crystal	symmetry	system	functional	migration barrier [eV]
antimony	No. 227	antimony vacancy hopping, path: the easiest	ML-r²SCAN on a learned potential's paths	0.28
PdCaSrO4	No. 166	strontium vacancy hopping, ion charge: 2, path: the easiest	ML-r²SCAN on a learned potential's paths	1.39
MnHPO3·H2O	No. 9	oxygen vacancy hopping, ion charge: -2, path: the easiest	ML-HSE06 on a learned potential's paths	0.72
BiSbS3	P2/m	S migration by the interstitial mechanism, path: the easiest	ML-HSE06 on a learned potential's paths	0.57
PdYSb	No. 62	diffusion of interstitial antimony, path: the easiest	ML-r²SCAN on a learned potential's paths	0.66
Zn9Ni3Hf	No. 2	diffusion of interstitial zinc, path: the easiest	ML-r²SCAN on a learned potential's paths	0.24
ThSiSe6	No. 68	diffusion of interstitial selenium, path: the easiest	ML-r²SCAN+rVV10 on a learned potential's paths	0.46
LiCr5S8	Cm	S migration by the vacancy mechanism, charge: -2, path: the easiest	ML-r²SCAN+rVV10 on a learned potential's paths	1.43
Co3In24La4Ca2	No. 76	cobalt vacancy hopping, path: the easiest	ML-r²SCAN on a learned potential's paths	1.94
In2La	No. 141	indium vacancy hopping, path: the easiest	ML-r²SCAN on a learned potential's paths	0.41
CrTi7C8	No. 225	diffusion of interstitial carbon, path: the easiest	ML-r²SCAN on a learned potential's paths	0.64
CuMnN	No. 164	copper vacancy hopping, path: the easiest	ML-r²SCAN on a learned potential's paths	0.47
Mg3Y2Nd4Cl2O11	No. 4	neodymium vacancy hopping, ion charge: 3, path: the easiest	ML-r²SCAN on a learned potential's paths	2.97
Tl3SiTe3	P-1	Tl migration by the interstitial mechanism, charge: 1, path: the easiest	ML-HSE06 on a learned potential's paths	0.18
Sn3Sr2	No. 71	tin vacancy hopping, path: the easiest	ML-r²SCAN+rVV10 on a learned potential's paths	0.50
Zr4Sr2O	Fd-3m	O migration by the interstitial mechanism, path: the easiest	ML-r²SCAN on a learned potential's paths	1.50
ZnMg3Te4	No. 215	diffusion of interstitial tellurium, path: the easiest	ML-r²SCAN on a learned potential's paths	0.29
Pt7Sb3	No. 139	platinum vacancy hopping, path: the easiest	ML-r²SCAN on a learned potential's paths	1.26
SrSc2O4	Pnma	Sr migration by the vacancy mechanism, charge: 2, path: the easiest	ML-HSE06 on a learned potential's paths	0.87
Ho3Mg2Si	No. 166	diffusion of interstitial holmium, path: the easiest	ML-r²SCAN on a learned potential's paths	0.39
Be3Lu11P7O37	No. 13	lutetium vacancy hopping, ion charge: 3, path: the easiest	ML-r²SCAN on a learned potential's paths	2.58
TlLaO3	No. 62	lanthanum vacancy hopping, ion charge: 3, path: the easiest	ML-r²SCAN on a learned potential's paths	2.41
NbGeSb	No. 139	diffusion of interstitial antimony, path: the easiest	ML-r²SCAN+rVV10 on a learned potential's paths	0.52
K4TeSO6	No. 148	potassium vacancy hopping, ion charge: 2, path: the easiest	ML-r²SCAN on a learned potential's paths	0.41
MgBaO2	No. 89	diffusion of interstitial oxygen, ion charge: -2, path: the easiest	ML-r²SCAN+U on a learned potential's paths	0.79
RhAcBa3O6	No. 167	diffusion of interstitial barium, ion charge: 2, path: the easiest	ML-HSE06 on a learned potential's paths	0.33
Na6In6CoAsS10	Pmn21	S migration by the vacancy mechanism, charge: -2, path: the easiest	ML-r²SCAN+rVV10 on a learned potential's paths	0.86
CaMgTe2	R-3m	Mg migration by the vacancy mechanism, charge: 2, path: the easiest	ML-HSE06 on a learned potential's paths	1.09
K2RuOSI5	C2/m	K migration by the vacancy mechanism, charge: 1, path: the easiest	ML-HSE06 on a learned potential's paths	0.48
AlV5CrC3	P4/mmm	C migration by the vacancy mechanism, path: the easiest	ML-r²SCAN on a learned potential's paths	2.92
W2Mn2Sr2O	No. 87	strontium vacancy hopping, ion charge: 2, path: the easiest	ML-HSE06 on a learned potential's paths	0.91
ZnAl2SnN4	I4mm	N migration by the vacancy mechanism, charge: -3, path: the easiest	ML-HSE06 on a learned potential's paths	1.86